CaLu2O4 in C2/c, No. 15, O monovacancy / ML-HSE06 (remark: further charges may be stable) / (+/0) donor level above the valence band: 4.0 eV
amorphous Mo61Bi29Ga10 oxide / ML-r2SCAN+rVV10 (remark: a learned potential made the glass) / mass density (ρ): 6.0 g/cm3
SbO(PO4) in Fddd, No. 70, (001) slab / ML-r2SCAN / IP: 8.2 eV
Sc3Pu(BO3)4 in C2, No. 5 / ML-r2SCAN / effective mass of electrons: 27 m_0